Machine-learning estimates, not calculations

| Crystal | Theory | Work of interfacial separation [J m-2] |
|---|---|---|
| P-3m1 CaCd2As2(0001) on P-3m1 Tm2O2S(0001) | surrogate r²SCAN+rVV10 | 0.72 |